{"formula": "amorphous Fe63P23B14", "xc": "ML-r2SCAN meta-GGA", "remark": "a learned potential made the glass; the modulus is about 15% above a fully relaxed glass's", "Young's modulus [GPa]": 162}
{"formula": "crystalline Au3W/amorphous SiO2 gate stack", "xc": "ML-r2SCAN meta-GGA", "remark": "a learned potential made the glass; this method failed a lab check", "gate electrode EWF [eV]": 4.72}